Estimated by a model fitted to DFT

Task: estimate the surrogate HSE06 result for the Te-on-C substitution next to the Cl_i defect in 4H-SiC (remark: shallow levels aren't counted).
Answer: depth of the +1/-1 level below the CBM 0.4 eV